ML estimates for materials that may not exist (not calculations):

formula	space group	theory	polaron binding energy E_pol (electron) [meV]
Al3O4	Ima2	ML-r2SCAN	185
triclinic Al2ZnTe3S	P1	ML-r2SCAN	17